Surrogate-model predictions

We ran ML-estimated r²SCAN+rVV10 on KI(100) with a TaNi3(001) overlayer (remark: this method failed a lab check: work of separation) and found that its work of separation per unit area is 0.6 J/m2.
We ran ML-estimated r²SCAN+rVV10 on NiSi(111) with a ThSe(100) overlayer and found that its work of separation per unit area is 2.4 J/m2.
We ran ML-estimated r²SCAN+rVV10 on F-43m ZnTe(110) on P43212 ZnP2(001) and found that its work of separation per unit area is 0.3 J/m2.
When I4/mmm MoSi2(001) on I4/mmm SrGa4(112) is calculated with ML-estimated r²SCAN+rVV10, the work of separation per unit area is 2.1 J/m2.
We ran ML-estimated r²SCAN+rVV10 on rutile-structured GeO2(101) covered by Au(111) (remark: this method failed a lab check: a work of adhesion's change between two substrates) and found that its interface separation energy is 0.8 J/m2.
When MgS(100) with an YB4(001) overlayer is calculated with ML-estimated r²SCAN+rVV10 (remark: this method failed a lab check: work of separation), the work of separation per unit area is 1.4 J/m2.
We ran ML-estimated r²SCAN+rVV10 on SrNb2O6(010) with a TiIr3(110) overlayer (remark: this method failed a lab check: work of separation) and found that its work of separation per unit area is 1.7 J/m2.
When GaAs(111)A with a Re(10-10) overlayer is calculated with ML-estimated r²SCAN+rVV10 (remark: this method failed a lab check: work of separation), the work of separation per unit area is 2.6 J/m2.
We ran ML-estimated r²SCAN+rVV10 on Cu3Au(100) with a Mo2B(001) overlayer and found that its work of separation per unit area is 4.5 J/m2.
When Y3Ge5(010) with a Rh2P(111) overlayer is calculated with ML-estimated r²SCAN+rVV10, the work of separation per unit area is 2.3 J/m2.
We ran ML-estimated r²SCAN+rVV10 on Cu(111) with a Sn(110) overlayer and found that its work of separation per unit area is 2.1 J/m2.
We ran ML-estimated r²SCAN+rVV10 on ScRh3(110) with a Cr5B3(101) overlayer and found that its work of separation per unit area is 5.4 J/m2.
When Ba2Bi2O5(100) with a Cr5B3(112) overlayer is calculated with ML-estimated r²SCAN+rVV10 (remark: this method failed a lab check: work of separation), the work of separation per unit area is 2.6 J/m2.
We ran ML-estimated r²SCAN+rVV10 on Ho2O2Se(01-11) with a GaP(100) overlayer and found that its work of separation per unit area is 0.8 J/m2.
When Fe3C(010) with a Ti6Ge5(110) overlayer is calculated with ML-estimated r²SCAN+rVV10, the work of separation per unit area is 4.1 J/m2.
When SrSb2O6(10-11) with a LuPd(110) overlayer is calculated with ML-estimated r²SCAN+rVV10 (remark: this method failed a lab check: work of separation), the work of separation per unit area is 3.3 J/m2.
When rhombohedral Ga2O3(0001) with a Sb2Te3(0001) overlayer is calculated with ML-estimated r²SCAN+rVV10, the work of separation per unit area is 0.4 J/m2.
When Pd2Ge(11-21) with a TaSb2(001) overlayer is calculated with ML-estimated r²SCAN+rVV10, the work of separation per unit area is 2.7 J/m2.
When Ti3AlN(111) with a BaNb4O6(001) overlayer is calculated with ML-estimated r²SCAN+rVV10, the work of separation per unit area is 2.4 J/m2.
We ran ML-estimated r²SCAN+rVV10 on Ti4O5(101) with a Pr(0001) overlayer and found that its work of separation per unit area is 2.9 J/m2.
We ran ML-estimated r²SCAN+rVV10 on Mo-ended MoB2(0001) covered by Co(0001) (remark: this method has passed no lab check, and failed one on pairs that react) and found that its interface separation energy is 4.9 J/m2.
When graphite-structured C(0001) covered by Sn(100) is calculated with ML-estimated r²SCAN+rVV10 (remark: this method failed its lab check), the interface separation energy is 0.3 J/m2.
We ran ML-estimated r²SCAN+rVV10 on KAgO(101) with a Pt3Si(110) overlayer (remark: this method failed a lab check: work of separation) and found that its work of separation per unit area is 1.1 J/m2.
We ran ML-estimated r²SCAN+rVV10 on WC(11-20) with a ScNi2(111) overlayer and found that its work of separation per unit area is 4.3 J/m2.
When Ag2SO4(001) with a MgNb2O6(100) overlayer is calculated with ML-estimated r²SCAN+rVV10, the work of separation per unit area is 1 J/m2.
When P4/mbm Nb3Si2(100) on P42/mmc PtS(101) is calculated with ML-estimated r²SCAN+rVV10 (remark: this method failed a lab check: work of separation), the work of separation per unit area is 3.6 J/m2.
We ran ML-estimated r²SCAN+rVV10 on Na(110) with a PtIn2(111) overlayer and found that its work of separation per unit area is 1.2 J/m2.
When Li(110) on BaWO4(001) (scheelite structure) is calculated with ML-estimated r²SCAN+rVV10 (remark: this method failed a lab check: a work of adhesion's change between two substrates), the interface separation energy is 0.9 J/m2.
We ran ML-estimated r²SCAN+rVV10 on BaSnF6(10-10) with a Ta5B6(010) overlayer (remark: this method failed a lab check: work of separation) and found that its work of separation per unit area is 0.9 J/m2.
When P4/mmm MnPt(101) on R-3m Ti5Al2C3(0001) is calculated with ML-estimated r²SCAN+rVV10, the work of separation per unit area is 4.3 J/m2.
When AgScSe2(10-12) with a Pa(101) overlayer is calculated with ML-estimated r²SCAN+rVV10 (remark: this method failed a lab check: work of separation), the work of separation per unit area is 2.2 J/m2.
When AgAlTe2(110) with a Xe(111) overlayer is calculated with ML-estimated r²SCAN+rVV10, the work of separation per unit area is 0.2 J/m2.